the interface of GaSb0.75As0.25 with In0.6875Al0.25Ga0.0625As0.9375P0.0625, pseudomorphic on GaSb(110) was studied in ML-HSE06+SOC (remark: this method failed a lab check), where its valence band lineup (GaAs0.25Sb0.75 measured from In0.6875Al0.25Ga0.0625As0.9375P0.0625) equals 0.59 eV. Within ML-r2SCAN meta-GGA, amorphous Fe59B34W7 (remark: a learned potential made the glass; the modulus is about 15% above a fully relaxed glass's) is found to have a Young's modulus of elasticity of 217 GPa. Within ML-r2SCAN+rVV10, Pm-3m TiRu(111) on Pmn21 Cu2CdGeS4(010) (remark: this method failed a lab check) is found to have an interface separation energy of 2.72 J m-2. BaC in C2/m, No. 12 was studied in ML-r2SCAN+rVV10, where its predicted bandgap equals 0.00 eV. a-Te-In-Ge (5 at.% In and 3 at.% Ge, balance Te) was studied in ML-r2SCAN+rVV10 (remark: a learned potential made the glass), where its formation energy equals 0.07 eV per atom. Within ML-HSE06 hybrid DFT, a-Te-Se-Ge-As (33 at.% Se, 15 at.% Ge and 7 at.% As, balance Te) (remark: a learned potential made the glass) is found to have a predicted Eg excluding tail states of 1.62 eV. Within ML-r2SCAN meta-GGA, a-SiAlTaON (16.9 at.% Si, 12.9 at.% Al, 7 at.% Ta, 48.7 at.% O and 14.6 at.% N) (remark: a learned potential made the glass) is found to have a predicted band gap including tail states of 2.85 eV. an Al2PtRh(210) slab in Fm-3m, No. 225 was studied in ML-r2SCAN meta-GGA, where its surface formation energy equals 1.63 J m-2.